# ML estimates for possibly hypothetical materials (not simulated directly)

Ir7Mo24Ge in Fm-3m, (331) surface; ML-DFT (r2SCAN); surface energy σ 3.01 J m⁻²
NbTe15B8Ge8 in C2, (010) surface; ML-DFT (r2SCAN); surface energy σ 0.34 J m⁻²
orthorhombic MoScZr2Si2 in Pnma, orthorhombic, (110) surface plane; ML-DFT (r2SCAN); surface energy σ 2.01 J m⁻²
orthorhombic Fe3Ge4 in Pnma, orthorhombic, (100) surface plane; ML-DFT (r2SCAN); surface energy σ 1.28 J m⁻²
hexagonal ScYCSe in P6_3mc, hexagonal, (10-10) surface plane; ML-DFT (r2SCAN); surface energy σ 1.02 J m⁻²
orthorhombic C6H12Cl2CaSe2 in Cmc2_1, orthorhombic, (010) surface plane; ML-r2SCAN+rVV10; surface energy σ 0.12 J m⁻²
rhombohedral ZrSnNb2P6O24 in R3, rhombohedral, (01-12) surface plane; ML-DFT (r2SCAN); surface energy σ 1.02 J m⁻²
Cu2NpO5 in C2/c, (010) surface; ML-DFT (r2SCAN); surface energy σ 0.73 J m⁻²
Gd2Lu3Bi2As3Pd5 in Cmmm, (010) surface; ML-RPBE; surface energy σ 0.54 J m⁻²
KTlTb3Te6 in Cc, (31-1) surface; ML-DFT (PBEsol); surface energy σ 0.35 J m⁻²
Ga3AlSb4 in I-42m, (101) surface; ML-DFT (r2SCAN); surface energy σ 0.72 J m⁻²
orthorhombic cesium orthoborate (Cs3BO3) in Pbam, orthorhombic, (130) surface plane; ML-DFT (r2SCAN); surface energy σ 0.22 J m⁻²